# ML estimates for real and hypothetical materials

With ML-DFT-r2SCAN, we obtain for AgLuO2 [Pna2_1, orthorhombic] a second-order elastic constant C33 of 131 GPa.